Surrogate-model predictions

AlN, iron incorporated on the aluminum sublattice paired with hydrogen in an interstitial position | ML-HSE06 | binding energy (positive if they attract) (Fe_Al(0) + H_i(+1) → Fe_Al–H_i(+1)): 0.27 eV
GaAs, titanium incorporated on the gallium sublattice paired with zirconium incorporated on the gallium sublattice | surrogate HSE06 | binding energy (positive if they attract) (Ti_Ga(0) + Zr_Ga(+1) → Ti_Ga–Zr_Ga(+1)): 0.06 eV
monoclinic HfO2 (P21/c), B on Hf's site next to Zr on Hf's site | surrogate HSE06 | binding energy (positive if they attract) (B_Hf(-3) + Zr_Hf(0) → B_Hf–Zr_Hf(-3)): 0.13 eV
rutile SnO2 (P4_2/mnm), carbon incorporated on the oxygen sublattice paired with lanthanum incorporated on the tin sublattice | ML-estimated HSE06 | binding energy (positive if they attract) (Fermi level at the conduction band's bottom): 0.38 eV
quartz (SiO2) (P3_221), germanium incorporated on the silicon sublattice paired with scandium incorporated on the silicon sublattice | ML-predicted HSE06 | binding energy (positive if they attract) (Ge_Si(0) + Sc_Si(0) → Ge_Si–Sc_Si(0)): 0.11 eV
zinc-blende SiGe (F-43m), Se on Si's site next to interstitial H, an ordered alloy | ML-HSE06 | binding energy (positive if they attract) (Se_Si(+2) + H_i(-1) → Se_Si–H_i(+1)): 1.12 eV
3C-SiC (F-43m), nitrogen in an interstitial position paired with sodium in an interstitial position | surrogate HSE06 | binding energy (positive if they attract) (Fermi level at the valence band's top): -0.13 eV
Si2N2O (Cmc21), vacancy of N next to interstitial Cr | surrogate HSE06 | binding energy (positive if they attract) (v_N(+1) + Cr_i(+1) → v_N–Cr_i(+2)): 0.42 eV